# Machine-learning estimates for materials that may not exist (not first-principles results)

We ran ML-DFT (r2SCAN) on amorphous Ta66Sb34 oxide (remark: a learned potential made the glass) and found that its ΔE_f is -2.53 eV per atom.
We ran ML-DFT (r2SCAN) on a neutral Ag vacancy in Hf8Pd3Ag (P4/mmm) (Ag-rich conditions) and found that its formation energy E_f is 1.42 eV.
We ran ML-DFT (r2SCAN) on Zr–P glass (83 at.% Zr and 17 at.% P) (remark: a learned potential made the glass) and found that its mass density is 6.31 g/cc.
When a film of orthorhombic Nb3B4(001) on cubic NaBr(100) is calculated with ML-r2SCAN+rVV10 (remark: this method failed a lab check), the work of separation (WoS) is 0.63 J/m2.
We ran ML-DFT (r2SCAN) on the Ga2AsP(001)/HfSi2 interface and found that its interfacial energy σ is 0.22 J/m2.
When Cu3Ni3RhO8 (Imma) is calculated with ML-hybrid DFT (HSE06), the estimated VBM–CBM gap is 0.00 eV.
We ran ML-r2SCAN+rVV10 on UPF10 (P-1) and found that its estimated VBM–CBM gap is 1.44 eV.
When SnSb2O7 (P-62c) is calculated with ML-r2SCAN+rVV10, the estimated VBM–CBM gap is 1.42 eV.